Hf3Cu on top of amorphous Al2O3 by ML-DFT-r2SCAN (remark: a learned potential made the glass; this method failed a lab check) => EWF 3.70 eV
interface of BiScO3 with KxAg1−xTaO3 (x = 0.5), pseudomorphic on SrTiO3(001) by an ML model of a dielectric-dependent hybrid with spin–orbit coupling (remark: this method failed a lab check) => conduction band offset Ec(K0.5Ag0.5TaO3) − Ec(BiScO3) -0.68 eV
Ag4K2S3 [C2/m] by ML-r2SCAN+rVV10 and PBEsol+U => static dielectric constant ε0 15.0
DyNO4 [Aem2] by ML-DFT-r2SCAN => optical permittivity ε_opt 3.07
amorphous Ge77Co15Hf8 oxynitride with 43% N by ML-DFT-r2SCAN (remark: a learned potential made the glass) => static relative permittivity 11.2
KNbRb4S7W [P-1] by ML-DFT-r2SCAN => estimated E_gap 0.81 eV
Zn(0001) bonded to SrO-terminated SrTiO3(001) by ML-r2SCAN+rVV10 with HSE06 band edges => electron Schottky barrier 0.80 eV
amorphous Si57Y18Al14Ta11 oxide by ML-r2SCAN+rVV10 (remark: a learned potential made the glass) => ΔE_form -3.16 eV atom⁻¹
P63/mmc Ti3SiC2(0001) on P42/mnm TiO2(100) by ML-r2SCAN+rVV10 with HSE06 band edges (remark: this method failed a lab check) => electron Schottky barrier 0.43 eV
rhombohedral MgPSe3(0001)/hexagonal La(0001) stack by ML-r2SCAN+rVV10 (remark: this method failed a lab check) => W_sep 2.72 J/m^2
Hf2Mg3O9Zr [P1], O vacancy migration, ion charge: -2, path: the easiest by ML-HSE06 on a learned potential's paths => diffusion barrier 0.86 eV
NbRb3Te4 [I-43m] by ML-r2SCAN+rVV10 => estimated E_gap 1.27 eV